Machine-learning estimates, not calculations

{"compound": "Pt(001)/V2C(110) stack", "method": "estimated r2SCAN+rVV10", "remark": "this method has passed no lab check, and failed one on pairs that react", "separation work [J/m^2]": 5.3}
{"compound": "tetragonal BaTiO3(110)/cubic RbF(100)", "method": "estimated r2SCAN+rVV10", "ideal work of separation (W_sep) [J/m^2]": 0.4}
{"compound": "trigonal Pr2O2S(01-11)/cubic RbF(100)", "method": "estimated r2SCAN+rVV10", "ideal work of separation (W_sep) [J/m^2]": 0.53}
{"compound": "hexagonal ScB2(10-11)/orthorhombic CaCl2(110)", "method": "estimated r2SCAN+rVV10", "remark": "this method failed a lab check: work of separation", "ideal work of separation (W_sep) [J/m^2]": 0.71}
{"compound": "tetragonal Ta3B2(100)/cubic TbMg(110)", "method": "estimated r2SCAN+rVV10", "ideal work of separation (W_sep) [J/m^2]": 2.92}
{"compound": "Pm-3m FeRh(100) on R-3m KHoS2(10-14)", "method": "estimated r2SCAN+rVV10", "remark": "this method failed a lab check: work of separation", "ideal work of separation (W_sep) [J/m^2]": 1.77}
{"compound": "I4/mcm W2B(001) on Pnnm NiSb2(010)", "method": "estimated r2SCAN+rVV10", "ideal work of separation (W_sep) [J/m^2]": 2.83}
{"compound": "P-31c Ti3O(0001) on Pm-3m Ti3InN(111)", "method": "estimated r2SCAN+rVV10", "ideal work of separation (W_sep) [J/m^2]": 4.88}
{"compound": "tetragonal Ta2Ni(211)/cubic TiC(100)", "method": "estimated r2SCAN+rVV10", "ideal work of separation (W_sep) [J/m^2]": 3.85}
{"compound": "cubic YbHg(111)/cubic SrS(100)", "method": "estimated r2SCAN+rVV10", "remark": "this method failed a lab check: work of separation", "ideal work of separation (W_sep) [J/m^2]": 0.83}
{"compound": "orthorhombic YSi(010)/cubic NbN(100)", "method": "estimated r2SCAN+rVV10", "ideal work of separation (W_sep) [J/m^2]": 1.71}
{"compound": "monoclinic Ga2Se3(010)/monoclinic CaGa4O7(110)", "method": "estimated r2SCAN+rVV10", "ideal work of separation (W_sep) [J/m^2]": 1.18}
{"compound": "Cmc21 WP2(010) on Fm-3m Co(100)", "method": "estimated r2SCAN+rVV10", "ideal work of separation (W_sep) [J/m^2]": 3.05}
{"compound": "Sr(001)/WSi-terminated W5Si3(110) stack", "method": "estimated r2SCAN+rVV10", "remark": "this method has passed no lab check, and failed one on pairs that react", "separation work [J/m^2]": 1.94}
{"compound": "cubic SmRh(100)/orthorhombic Ag2BaSnS4(001)", "method": "estimated r2SCAN+rVV10", "remark": "this method failed a lab check: work of separation", "ideal work of separation (W_sep) [J/m^2]": 2.48}
{"compound": "Pmmn TaNi3(010) on Cmcm BaPd(010)", "method": "estimated r2SCAN+rVV10", "ideal work of separation (W_sep) [J/m^2]": 2.5}
{"compound": "P6/mmm HfB2(11-20) on P41212 MgAs4(101)", "method": "estimated r2SCAN+rVV10", "remark": "this method failed a lab check: work of separation", "ideal work of separation (W_sep) [J/m^2]": 1.95}
{"compound": "hexagonal AuSn(10-11)/cubic Co2FeSi(110)", "method": "estimated r2SCAN+rVV10", "ideal work of separation (W_sep) [J/m^2]": 2.37}
{"compound": "Li(110)/corundum-type Ga2O3(11−20) stack", "method": "estimated r2SCAN+rVV10", "remark": "this method failed a lab check: a work of adhesion's change between two substrates", "separation work [J/m^2]": 2.48}
{"compound": "hexagonal Cd(10-11)/hexagonal Tm(0001)", "method": "estimated r2SCAN+rVV10", "ideal work of separation (W_sep) [J/m^2]": 2.31}
{"compound": "cubic HfMo2(100)/orthorhombic CoAsS(010)", "method": "estimated r2SCAN+rVV10", "remark": "this method failed a lab check: work of separation", "ideal work of separation (W_sep) [J/m^2]": 3.62}
{"compound": "tetragonal CoSn2(101)/tetragonal MoSi2(101)", "method": "estimated r2SCAN+rVV10", "ideal work of separation (W_sep) [J/m^2]": 2.45}
{"compound": "cubic Co(111)/cubic TbTe(100)", "method": "estimated r2SCAN+rVV10", "ideal work of separation (W_sep) [J/m^2]": 2.19}
{"compound": "R-3m PtCoO2(01-12) on Fd-3m LuRh2(111)", "method": "estimated r2SCAN+rVV10", "ideal work of separation (W_sep) [J/m^2]": 3.31}
{"compound": "cubic Pt(111)/hexagonal Pt2Ge(10-11)", "method": "estimated r2SCAN+rVV10", "ideal work of separation (W_sep) [J/m^2]": 3.3}
{"compound": "tetragonal Pd4S(001)/orthorhombic Ni2Ge(100)", "method": "estimated r2SCAN+rVV10", "ideal work of separation (W_sep) [J/m^2]": 3.52}
{"compound": "Ba(110)/Zr-terminated CaZrO3(010) stack", "method": "estimated r2SCAN+rVV10", "remark": "this method failed a lab check: a work of adhesion's change between two substrates", "separation work [J/m^2]": 1.15}
{"compound": "hexagonal Os(10-11)/monoclinic Hf2Te(100)", "method": "estimated r2SCAN+rVV10", "ideal work of separation (W_sep) [J/m^2]": 3.72}
{"compound": "hexagonal Mo2GaC(0001)/rhombohedral Sr2NI(10-14)", "method": "estimated r2SCAN+rVV10", "remark": "this method failed a lab check: work of separation", "ideal work of separation (W_sep) [J/m^2]": 1.41}
{"compound": "I4/mmm WSi2(001) on Fm-3m NiSi2(110)", "method": "estimated r2SCAN+rVV10", "ideal work of separation (W_sep) [J/m^2]": 2.44}
{"compound": "hexagonal YB2(10-11)/tetragonal SnO2(110)", "method": "estimated r2SCAN+rVV10", "remark": "this method failed a lab check: work of separation", "ideal work of separation (W_sep) [J/m^2]": 2.26}
{"compound": "hexagonal AuSn(10-11)/cubic Cr(110)", "method": "estimated r2SCAN+rVV10", "ideal work of separation (W_sep) [J/m^2]": 2.89}